Formula & Symmetry & System & Method & Remark & Transition level below conduction band (+1/0) [eV] \\
\hline
Cd4Se3S & Pmm2 & interstitial Se & ML-r²SCAN+rVV10 with HSE06 band edges & further charges may be stable & 1.27 \\
AlZn$_{2}$YS$_{4}$ & I$\bar{4}$2m, tetragonal & Zn-site Fe (Fe$_\text{Zn}$) & ML-r²SCAN with HSE06 band edges & further charges may be stable & 1.54 \\
BeSiSb$_{2}$ & I$\bar{4}$2d, tetragonal & antisite Sb on the Si sublattice (Sb$_\text{Si}$) & ML-r²SCAN with HSE06 band edges & further charges may be stable & 0.16 \\
Sr$_{2}$SiSe$_{4}$ & Pnma, orthorhombic & Se self-interstitial (Se$_\text{i}$) & ML-HSE & further charges may be stable & 2.92 \\